Estimates for ideal, clean interfaces

At the surrogate r²SCAN+rVV10 level, orthorhombic CaTi2O4(001) on top of hexagonal TaB2(10-12) shows a work of separation per unit area of 2 J m⁻².

According to surrogate r²SCAN+rVV10, Fm-3m Pd(100) on Pm-3m BaSnO3(100) (remark: this method failed a lab check: work of separation) has a work of separation per unit area of 1.8 J m⁻².

At the surrogate r²SCAN+rVV10 level, orthorhombic BaPd(010) on top of cubic GaN(110) (remark: this method failed a lab check: work of separation) shows a work of separation per unit area of 1.5 J m⁻².

At the surrogate r²SCAN+rVV10 level, Ir(111) on W-ended WC(0001) (tungsten carbide structure) (remark: this method has passed no lab check, and failed one on pairs that react) shows an interface separation energy of 6.1 J m⁻².